Estimated by a model fitted to DFT

According to ML-predicted r²SCAN+rVV10, Pm-3m BaNbO3(100) on Pm-3m YPd3(100) has a work of separation of 2.72 J/m². At the ML-predicted r²SCAN+rVV10 level, I41md NbP(103) on a P-3m1 TiTe2(0001) substrate shows a work of separation of 0.57 J/m². At the ML-predicted r²SCAN+rVV10 level, Pm-3m LaSn3(110) on a P-3m1 ZrSe2(0001) substrate (remark: this method failed a lab check: work of separation) shows a work of separation of 0.9 J/m². According to ML-predicted r²SCAN+rVV10, Pm-3m VTc(110) on an I-42d CuInSe2(110) substrate (remark: this method failed a lab check: work of separation) has a work of separation of 2.34 J/m². At the ML-predicted r²SCAN+rVV10 level, Y(0001) on B-ended TiB2(0001) (remark: this method has passed no lab check, and failed one on pairs that react) shows a work of separation of 5.16 J/m². At the ML-predicted r²SCAN+rVV10 level, P4/mmm NbIr(100) on a R-3c AlF3(11-20) substrate (remark: this method failed a lab check: work of separation) shows a work of separation of 1.04 J/m². At the ML-predicted r²SCAN+rVV10 level, R3m MoS2(0001) on R-3m KHoS2(0001) shows a work of separation of 0.24 J/m². At the ML-predicted r²SCAN+rVV10 level, Cmcm SrSn(001) on an Im-3m Na(110) substrate shows a work of separation of 0.72 J/m². According to ML-predicted r²SCAN+rVV10, Im-3m Cr(110) on an I23 Bi12SiO20(110) substrate (remark: this method failed a lab check: work of separation) has a work of separation of 3 J/m². According to ML-predicted r²SCAN+rVV10, CuZn(110) on WO2(111) (remark: this method has passed no lab check, and failed one on pairs that react) has a work of separation of 1.49 J/m². According to ML-predicted r²SCAN+rVV10, P63/mmc Ti(10-11) on a P4mm PbTiO3(100) substrate (remark: this method failed a lab check: work of separation) has a work of separation of 3.48 J/m². According to ML-predicted r²SCAN+rVV10, P4/mmm TiAlN2(001) [rock salt (100)] on a Cmc21 Al4CO4(010) substrate (remark: this method failed a lab check: work of separation) has a work of separation of 1.41 J/m².